Surrogate-model predictions

{"compound": "silicon", "system": "1NN complex of substitutional Zn on the Si site with substitutional Ag on the Si site", "method": "surrogate HSE06", "remark": "shallow levels aren't counted", "transition level above valence band (+1/0) [eV]": 0.09}
{"compound": "zinc-blende GaSb", "space_group": "F-43m", "system": "nitrogen replacing an antimony atom paired with a vacancy on the gallium site", "method": "ML-estimated HSE06", "remark": "shallow levels aren't counted", "-2/-3 thermodynamic level (from VBM) [eV]": 0.39}
{"compound": "polar orthorhombic HfO2", "system": "nearest-neighbor pair of a Cu_i interstitial and aluminum at a hafnium site", "method": "ML-estimated HSE06", "remark": "shallow levels aren't counted", "0/-2 level, VBM-referenced [eV]": 5.24}
{"compound": "zircon-type ZrSiO4", "system": "Mo on Si's site next to interstitial F", "method": "ML-predicted HSE06", "remark": "shallow levels aren't counted", "(-1/-2) level measured from the valence band maximum [eV]": 5.99}
{"compound": "rutile GeO2", "space_group": "P42/mnm", "system": "B_Ge-Li_Ge pair", "method": "surrogate HSE06", "remark": "shallow levels aren't counted", "transition level for 0/-1 relative to the VBM [eV]": 1.12}
{"compound": "HfZrO4", "space_group": "Pc", "system": "Mg on the Zr site paired with Ta in place of one Hf atom, an ordered alloy", "method": "ML-estimated HSE06", "remark": "shallow levels aren't counted", "+2/+1 ionization level above the VBM [eV]": 0.63}
{"compound": "beta-Si3N4", "space_group": "P63/m", "system": "tin replacing a silicon atom next to yttrium replacing a silicon atom", "method": "ML-estimated HSE06", "remark": "shallow levels aren't counted", "thermodynamic charge transition level (-1/-2) from the valence band [eV]": 5.41}
{"compound": "4H-SiC", "space_group": "P63mc", "system": "N_i interstitial beside Ga substituting for C", "method": "ML-estimated HSE06", "remark": "shallow levels aren't counted", "thermodynamic charge transition level (0/-1) from the valence band [eV]": 2.29}
{"compound": "bixbyite Y2O3", "system": "nearest-neighbour pair of Zr substituting for Y and Li on the Y sublattice", "method": "ML-HSE06", "remark": "shallow levels aren't counted", "ε(+2/+1) − E_V [eV]": 0.56}
{"compound": "wurtzite GaN", "space_group": "P63mc", "system": "As on N's site next to interstitial Ni", "method": "ML-estimated HSE06", "remark": "shallow levels aren't counted", "ε(+2/+1) above the valence band maximum [eV]": 0.91}
{"compound": "tetragonal SrTiO3", "system": "Al on Sr's site next to interstitial N", "method": "ML-predicted HSE06", "remark": "shallow levels aren't counted", "E(+2/+1) − E_VBM [eV]": 1.92}
{"compound": "θ-Al2O3", "system": "single Hf atom replacing Al next to interstitial Mn", "method": "ML-predicted HSE06", "remark": "shallow levels aren't counted", "transition level above valence band (+1/0) [eV]": 5.15}
{"compound": "Si2N2O", "space_group": "Cmc21", "system": "P_N-Ni_i pair", "method": "ML-HSE06", "remark": "shallow levels aren't counted", "transition level for -1/-2 relative to the VBM [eV]": 5.87}
{"compound": "alpha-quartz SiO2", "space_group": "P3221", "system": "complex of a Cu_i interstitial and an extra, interstitial K atom", "method": "ML-HSE06", "remark": "shallow levels aren't counted", "ε(+3/+2) − E_V [eV]": 0.94}
{"compound": "bixbyite In2O3", "space_group": "Ia-3", "system": "S_O-Co_i complex", "method": "ML-estimated HSE06", "remark": "shallow levels aren't counted", "transition level above valence band (+2/+1) [eV]": 1.97}
{"compound": "diamond", "system": "substitutional S on the C sublattice paired with Sb replacing a C atom", "method": "ML-predicted HSE06", "remark": "shallow levels aren't counted", "+2/+1 ionization level above the VBM [eV]": 1.63}